Output of a DFT surrogate for real and hypothetical materials.

Task: estimate the ML-r2SCAN shifted to the HSE06 gap result for Ba2NaMg2As3O12 (R3m).
Answer: predicted blueshift of the absorption onset from the bandgap 0.473 eV